Estimated by a model fitted to DFT

When CoPt(100)/barium cerate (001) is calculated with estimated r2SCAN+rVV10 (remark: this method failed a lab check: work of separation), the interface separation energy is 1.9 J m-2.
When Im-3m Cr(100) on Pbcm CaNb2O4(010) is calculated with estimated r2SCAN+rVV10 (remark: this method failed a lab check: work of separation), the interface separation energy is 0.5 J m-2.
When P-62m Pd2Si(10-10) on P-421m BaS3(100) is calculated with estimated r2SCAN+rVV10 (remark: this method failed a lab check: work of separation), the interface separation energy is 1.3 J m-2.
We ran estimated r2SCAN+rVV10 on LuMg(110)/zirconium diboride (10-11) and found that its interface separation energy is 3.1 J m-2.
When Fm-3m PbSe(100) on I-42m Cu2CdSnTe4(001) is calculated with estimated r2SCAN+rVV10, the interface separation energy is 0.5 J m-2.
When zirconium(0001)/rhombohedral lanthanum aluminate (0001) is calculated with estimated r2SCAN+rVV10 (remark: this method failed a lab check: work of separation), the interface separation energy is 2.1 J m-2.
When LaCuO3(11-20)/Ta2GaC(0001) is calculated with estimated r2SCAN+rVV10, the interface separation energy is 5.6 J m-2.
We ran estimated r2SCAN+rVV10 on silica(001) [I-42d]/Ca2ZnN2(001) and found that its interface separation energy is 2.7 J m-2.
We ran estimated r2SCAN+rVV10 on Bi2GeO5(110)/thallium indium diselenide (110) and found that its interface separation energy is 0.7 J m-2.
We ran estimated r2SCAN+rVV10 on molybdenum(100)/nickel disilicide (110) and found that its interface separation energy is 4.3 J m-2.
When silver(111)/CaMg2As2(0001) is calculated with estimated r2SCAN+rVV10 (remark: this method failed a lab check: work of separation), the interface separation energy is 1.1 J m-2.
When I4/mcm Fe2B(211) on I41/amd Mo2N(101) is calculated with estimated r2SCAN+rVV10, the interface separation energy is 4.9 J m-2.
When barium molybdate (001)/MgAs4(100) is calculated with estimated r2SCAN+rVV10, the interface separation energy is 0.5 J m-2.
We ran estimated r2SCAN+rVV10 on F-43m NdPdBi(100) on P21/c HfO2(10-1) and found that its interface separation energy is 1.2 J m-2.
When zinc gallate (100)/barium calcium tungstate (110) is calculated with estimated r2SCAN+rVV10, the interface separation energy is 2.1 J m-2.
When dinickel silicide (101)/V6Si5(011) is calculated with estimated r2SCAN+rVV10, the interface separation energy is 3.9 J m-2.
When V3Sb(111)/discandium carbide (0001) is calculated with estimated r2SCAN+rVV10, the interface separation energy is 2.7 J m-2.
We ran estimated r2SCAN+rVV10 on lead telluride (111)/molybdenum diselenide (0001) and found that its interface separation energy is 0.3 J m-2.
When P42/mnm RuO2(110) on Fm-3m Xe(111) is calculated with estimated r2SCAN+rVV10 (remark: this method failed a lab check: work of separation), the interface separation energy is 0.3 J m-2.
We ran estimated r2SCAN+rVV10 on Zr3Si(100)/zirconium digermanide (010) and found that its interface separation energy is 3.5 J m-2.
We ran estimated r2SCAN+rVV10 on molybdenum diselenide (0001)/barium selenide (100) and found that its interface separation energy is 0.3 J m-2.
When tantalum(111)/trinickel silicide (111) is calculated with estimated r2SCAN+rVV10, the interface separation energy is 4.6 J m-2.
When Fd-3m LaNi2(110) on Fm-3m Al(100) is calculated with estimated r2SCAN+rVV10, the interface separation energy is 2.9 J m-2.
We ran estimated r2SCAN+rVV10 on cubic tantalum nitride (100)/Ti2InN(0001) and found that its interface separation energy is 4.2 J m-2.